Properties predicted by machine learning:

When a-Te-Nb-As-Sb (31 at.% Nb, 10 at.% As and 4 at.% Sb, balance Te) is calculated with ML-r²SCAN with HSE06's shift (remark: a learned potential made the glass; this method failed a lab check), the predicted optical gap E_opt from Tauc extrapolation is 1.27 eV. We ran ML-r²SCAN with HSE06's shift on amorphous Si59B25Ba16 oxynitride with 52% N (remark: a learned potential made the glass; this method failed a lab check) and found that its predicted optical gap E_opt from Tauc extrapolation is 4.76 eV. We ran ML-r²SCAN with HSE06's shift on a-Te-In-Sb (13 at.% In and 3 at.% Sb, balance Te) (remark: a learned potential made the glass; this method failed a lab check) and found that its predicted optical gap E_opt from Tauc extrapolation is 0.60 eV. We ran ML-r²SCAN with HSE06's shift on amorphous Ta48Al19Nb18Ti15 oxide (remark: a learned potential made the glass; this method failed a lab check) and found that its predicted optical gap E_opt from Tauc extrapolation is 4.37 eV. We ran ML-r²SCAN with HSE06's shift on a-Te-Ga-Si (40 at.% Ga and 18 at.% Si, balance Te) (remark: a learned potential made the glass; this method failed a lab check) and found that its predicted optical gap E_opt from Tauc extrapolation is 1.06 eV. When amorphous aluminum titanium hafnium oxide (Al0.45Ti0.41Hf0.14O1.775) is calculated with ML-r²SCAN with HSE06's shift (remark: a learned potential made the glass; this method failed a lab check), the predicted optical gap E_opt from Tauc extrapolation is 4.25 eV. We ran ML-r²SCAN with HSE06's shift on amorphous barium zirconium silicon aluminum oxide (Ba0.47Zr0.28Si0.19Al0.06O1.5) (remark: a learned potential made the glass; this method failed a lab check) and found that its predicted optical gap E_opt from Tauc extrapolation is 5.34 eV. We ran ML-r²SCAN with HSE06's shift on amorphous aluminum barium strontium hafnium oxide (Al0.51Ba0.19Sr0.17Hf0.13O1.385) (remark: a learned potential made the glass; this method failed a lab check) and found that its predicted optical gap E_opt from Tauc extrapolation is 5.42 eV. When a-Te-Si-S-Bi (25 at.% Si, 12 at.% S and 11 at.% Bi, balance Te) is calculated with ML-r²SCAN with HSE06's shift (remark: a learned potential made the glass; this method failed a lab check), the predicted optical gap E_opt from Tauc extrapolation is 1.15 eV. When amorphous Al41B36Ba15Si8 oxide is calculated with ML-r²SCAN with HSE06's shift (remark: a learned potential made the glass; this method failed a lab check), the predicted optical gap E_opt from Tauc extrapolation is 6.45 eV. When amorphous aluminum zinc titanium oxide (Al0.45Zn0.43Ti0.12O1.345) is calculated with ML-r²SCAN with HSE06's shift (remark: a learned potential made the glass; this method failed a lab check), the predicted optical gap E_opt from Tauc extrapolation is 4.21 eV. We ran ML-r²SCAN with HSE06's shift on a-Se-As-Ga (44 at.% As and 11 at.% Ga, balance Se) (remark: a learned potential made the glass; this method failed a lab check) and found that its predicted optical gap E_opt from Tauc extrapolation is 1.30 eV. We ran ML-r²SCAN with HSE06's shift on a-S-Te-As-Sb (32 at.% Te, 18 at.% As and 15 at.% Sb, balance S) (remark: a learned potential made the glass; this method failed a lab check) and found that its predicted optical gap E_opt from Tauc extrapolation is 0.95 eV. We ran ML-r²SCAN with HSE06's shift on amorphous tungsten phosphorus indium oxide (W0.45P0.3In0.25O2.475) (remark: a learned potential made the glass; this method failed a lab check) and found that its predicted optical gap E_opt from Tauc extrapolation is 4.27 eV. When amorphous Sn49Ga27Mg14Si10 oxide is calculated with ML-r²SCAN with HSE06's shift (remark: a learned potential made the glass; this method failed a lab check), the predicted optical gap E_opt from Tauc extrapolation is 2.87 eV. We ran ML-r²SCAN with HSE06's shift on amorphous hafnium tantalum germanium oxide (Hf0.36Ta0.32Ge0.32O2.16) (remark: a learned potential made the glass; this method failed a lab check) and found that its predicted optical gap E_opt from Tauc extrapolation is 5.03 eV.